# A fitted model's guesses for possibly hypothetical materials (not simulated directly)

1. ScGaN₂ (Pmc2₁, orthorhombic): ML-r2SCAN maximum shear piezoelectric coefficient d 47 pC/N
2. CsCuAl2Se4 (Ima2): ML-r²SCAN and HSE06 maximum shear piezoelectric coefficient d 6.9 pC/N
3. BaMg2CdTe4 (I-42m): ML-r²SCAN+rVV10 and r²SCAN maximum shear piezoelectric coefficient d 16.6 pC/N
4. SrCr12O19 (P63mc): ML-r2SCAN maximum shear piezoelectric coefficient d 3.8 pC/N